# Learned estimates of DFT results for possibly hypothetical materials

a film of K on β-Ga$_2$O$_3$(100) was studied in ML-r2SCAN meta-GGA, where its interface energy equals -1.24 J/m².
Within ML-r2SCAN with HSE06 band edges, lanthanum on the hafnium site in BaHfTi$_3$O$_9$ (P$\bar{6}$c2) (in the growth that favours it most) (remark: further charges may be stable) is found to have an E$_{form}$ (E$_F$ at midgap) of 1.58 eV.
amorphous La49Si32Ti10Y9 oxide was studied in an ML model of a learned potential, where its density ρ equals 4.91 g/cm3.
Sm4AlB3O12 (Pnma) was studied in ML-HSE06 hybrid DFT, where its static dielectric constant κ equals 13.7.
Y₃CuB (#166) was studied in ML-r2SCAN meta-GGA, where its plasma frequency equals 2.26 eV.
Within ML-r2SCAN+rVV10, SrPaTi$_2$Te$_5$ (P$\bar{3}$m1) is found to have a predicted E$_g$ of 0.00 eV.
Oxygen on the phosphorus site in Ca$_5$Sb$_2$P$_6$ (Pbam) (in the growth that favours it most) was studied in ML-r2SCAN with HSE06 band edges (remark: further charges may be stable), where its E$_{form}$ (E$_F$ at midgap) equals 1.66 eV.
Within ML-r2SCAN meta-GGA, La3ZnRu3Ge2 (I4mm) is found to have a ΔH$_f$ of -0.58 eV per atom.